## AlSb3Se6 (space group P2_1/m), neutral Se monovacancy, at the Se-rich extreme
ML-r2SCAN results
unrelaxed formation energy E_f: 2.2 eV

## Ag5Be2S7 (space group Cc), neutral Ag monovacancy, at the Ag-rich extreme
ML-r2SCAN results
unrelaxed formation energy E_f: 1.5 eV